Estimates from a network trained on simulations for materials that may not exist (not simulated directly):

- (110)-oriented SrHfPt3 surface (Cmcm, orthorhombic): ML-r2SCAN meta-GGA surface energy 1.24 J/m²
- (100)-oriented Cu2RhAl surface (Fm-3m, cubic): ML-r2SCAN meta-GGA surface energy 1.95 J/m²
- (10-1)-oriented ScZr2Au6 surface (C2/m, monoclinic): ML-r2SCAN meta-GGA surface energy 1.40 J/m²
- Li3Sr3La5O12 (Pm), (30-2) surface: ML-r2SCAN meta-GGA surface energy 0.90 J/m²
- (100)-oriented TiNbRu2 surface (Fm-3m, cubic): ML-r2SCAN meta-GGA surface energy 2.64 J/m²
- (110)-oriented BaLa2CoS5 surface (P212121, orthorhombic): ML-r2SCAN meta-GGA surface energy 0.67 J/m²
- (310)-oriented LaSnF3 surface (Cm, monoclinic): ML-r²SCAN+rVV10 surface energy 0.49 J/m²
- (10-11)-oriented Sc2CS surface (P63/mmc, hexagonal): ML-r²SCAN+rVV10 surface energy 1.78 J/m²